Predictions of a model fitted to DFT for real and hypothetical materials.

When a-SiZrBON (30.9 at.% Si, 7.7 at.% Zr, 2 at.% B, 17.8 at.% O and 41.6 at.% N) is calculated with ML-r2SCAN+rVV10 (remark: a learned potential made the glass), the formation energy is -1.7 eV/atom.
We ran ML-hybrid DFT (HSE06) on Bi₆NbO₈Cl₇ (R3) and found that its formation energy is -1.4 eV per atom.
We ran ML-DFT (r2SCAN) on HgCuZrO₆ (C2) and found that its shear modulus is 29 GPa.
When a N atom occupying a S lattice site (N_S) in As₂S₃ (P2₁/c) (Δμ at the growth limit of lowest defect ΔHf) is calculated with ML-r2SCAN+rVV10 with HSE06 band edges (remark: further charges may be stable), the formation energy with Fermi level in mid gap is 2.5 eV.
We ran ML-r2SCAN+rVV10 on LiMgZn₂Se₃S (C2/m) and found that its predicted band gap is 0.1 eV.
We ran ML-r2SCAN+rVV10 on monoclinic HgCdO₂(100) covered by vacancy-ordered double perovskite Cs₂ZrCl₆(111), coincidence cell 2 (remark: this method failed a lab check) and found that its work of separation is 0.3 J/m².
When Sc₅Rh₄In (P4/mmm) is calculated with ML-DFT (r2SCAN), the phonon-limited resistivity at 300 K is 12 μΩ cm.
When ZrB12 on ZnO(000-1) is calculated with ML-r2SCAN with HSE06 band edges (remark: this method failed a lab check), the electron barrier is -0.2 eV.
We ran ML-r2SCANh on Li₆SiGeSe₇ (P2₁) and found that its electronic permittivity is 4.5.
When Sc₈GeSe₃S₄ (R3̄m) is calculated with ML-DFT (r2SCAN), the plasma frequency is 3.8 eV.
When C10H12F6NO2P (P-1) is calculated with ML-r2SCAN+rVV10, the hole mass is 11 m_e.
When a-Se-As-Ge-Si (34 at.% As, 13 at.% Ge and 13 at.% Si, balance Se) is calculated with ML-r2SCAN+D3 (remark: a learned potential made the glass), the formation energy is -0.1 eV/atom.
We ran ML-r2SCAN+rVV10 on Sn and Se on each other's sites in SnSe (Pnma) (charge: 0) and found that its energy to exchange two nearby atoms is 2.8 eV.
When amorphous As79Sc21 oxide is calculated with ML-hybrid DFT (HSE06) (remark: a learned potential made the glass), the predicted gap with tail states is 4.6 eV.
When a monoclinic ZrTe₃(001)/tetragonal SnF₄(001) stack is calculated with ML-r2SCAN+rVV10 with HSE06 band edges (remark: this method failed a lab check), the electron barrier is 0.0 eV.
When Hf₄BN₂(001) (C2/m) is calculated with an ML model of the study of adsorption in HSE06+D4 (starting from r2SCAN's structures), the adsorption energy of H by HSE06+D4 is -1.7 eV.
We ran ML-DFT (r2SCAN) on a LaTc electrode on amorphous Al₂O₃, with 4.5 interfacial O atoms per nm² (remark: a learned potential made the glass; this method failed a lab check) and found that its effective work function is 3.1 eV.
When LaY₂In₂ (Cmcm) is calculated with ML-DFT (r2SCAN), the formation energy is -0.5 eV per atom.
When YbTaBi (P6₃mc) is calculated with ML-PBEsol with spin–orbit coupling, the phonon-limited resistivity at 300 K is 69 μΩ cm.
When Hf₅H₅N₃S₃ (C2/c) is calculated with ML-HSE06+D3, the predicted band gap is 2.4 eV.
We ran ML-DFT (r2SCAN) on CoCu₃Al₆ (P3̄m1) and found that its formation energy is -0.3 eV per atom.
We ran ML-HSE06 with spin–orbit coupling on the junction between In₀.₆₂₅Al₀.₁₈₇₅Ga₀.₁₈₇₅P and AlAs₁₋ₓPₓ (x = 0.1875) on a (001) GaAs substrate (remark: this method failed a lab check) and found that its electron barrier from the first layer into the second is -0.1 eV.
We ran ML-DFT (r2SCAN) on BaMg(CO₃)₂ (P321) (absolute temperature 300 K) and found that its isotopically pure lattice thermal conductivity is 2.0 W/(m K).
We ran ML-HSE06 with spin–orbit coupling on the junction between Zn₀.₇₅Mg₀.₂₅S₀.₈₁₂₅Te₀.₁₈₇₅ and In₀.₁₂₅Al₀.₆₈₇₅Ga₀.₁₈₇₅P on a (001) GaAs substrate (remark: this method failed a lab check) and found that its electron barrier from the first layer into the second is -0.2 eV.